Approximate values from a learned model for real and hypothetical materials

Calculations on the (11-2) surface of Na2AgF6 (space group P21/c) (from the bulk band edges) with ML-HSE06 yield an ionisation energy of 9.67 eV.
With ML-r2SCAN, we obtain for a (11-1) slab of monoclinic Sr3Ca2Si2N6 (space group C2/c) an ionisation energy of 2.25 eV.
Calculations on trigonal Hf2Cr3Si (space group P-3) with ML-PBEsol yield a predicted band-gap energy of 0.00 eV.
Calculations on 1L-ZrNCl on a Cu (110) electrode with ML-r2SCAN+rVV10 with HSE06 band edges (remark: this method failed a lab check) yield an n-type Schottky barrier of 0.05 eV.